Estimates for ideal, clean interfaces

{"compound": "TiSi2(111) (C49 structure)–Pb(111) interface", "method": "ML-estimated r2SCAN+rVV10", "remark": "this method has passed no lab check, and failed one on pairs that react", "W_sep [J/m2]": 1.14}
{"compound": "hexagonal MoN(10-10)/cubic SrTl(100) junction", "method": "ML-estimated r2SCAN+rVV10", "W_sep [J/m2]": 1.94}
{"compound": "orthorhombic Mo2C(010)/tetragonal KInTe2(110) junction", "method": "ML-estimated r2SCAN+rVV10", "remark": "this method failed a lab check: work of separation", "W_sep [J/m2]": 1.82}
{"compound": "W(110) (Pm-3n)/rhombohedral AlF3(01-12) junction", "method": "ML-estimated r2SCAN+rVV10", "remark": "this method failed a lab check: work of separation", "W_sep [J/m2]": 0.75}
{"compound": "hexagonal Pd2Ge(10-10)/cubic RuAl(100) junction", "method": "ML-estimated r2SCAN+rVV10", "W_sep [J/m2]": 4.27}
{"compound": "cubic Ag(100)/hexagonal LaCu2(0001) junction", "method": "ML-estimated r2SCAN+rVV10", "W_sep [J/m2]": 2.19}
{"compound": "cubic MnS(100)/monoclinic HfZrO4(001) [ferroelectric hafnia (100)] junction", "method": "ML-estimated r2SCAN+rVV10", "W_sep [J/m2]": 1.53}
{"compound": "R-3m LaSb5O12(10-14) on Pnma ScAlO3(100)", "method": "ML-estimated r2SCAN+rVV10", "W_sep [J/m2]": 1.29}
{"compound": "cubic TiRe(111)/cubic HgF2(111) junction", "method": "ML-estimated r2SCAN+rVV10", "remark": "this method failed a lab check: work of separation", "W_sep [J/m2]": 4.56}
{"compound": "Pt(111) on Ni2B(112) (CuAl2 structure)", "method": "ML-estimated r2SCAN+rVV10", "remark": "this method has passed no lab check, and failed one on pairs that react", "W_sep [J/m2]": 4.08}
{"compound": "P-421c Pd4S(100) on P42/mnm CrO2(100)", "method": "ML-estimated r2SCAN+rVV10", "W_sep [J/m2]": 1.55}
{"compound": "tetragonal Mg2NF(001)/cubic Cu2O(110) junction", "method": "ML-estimated r2SCAN+rVV10", "W_sep [J/m2]": 1.85}